* Sc6In2O (Fm-3m, no. 225): ML-r²SCAN plasma frequency 2.1 eV
* SrSn6Hg3As8 (R3m, no. 160): ML-r2SCAN+rVV10 plasma frequency 1.2 eV
* Nb3Pt (Pm-3n): ML-r2SCAN, from the Fermi surface mean plasma frequency 3.1 eV
* Ca2InGe2Si (C2/m, no. 12): ML-r²SCAN plasma frequency 3.2 eV
* Mg5CuZn4 (P4/mmm): ML-r²SCAN plasma frequency 7.9 eV
* BaPd2GaAl2 (Cmcm): ML-r²SCAN plasma frequency 3.3 eV
* Ti4CuGa5 (P4/m): ML-r²SCAN plasma frequency 3.2 eV
* La9In4Bi3Pd4 (P3m1): ML-r2SCAN, from the Fermi surface mean plasma frequency 1.4 eV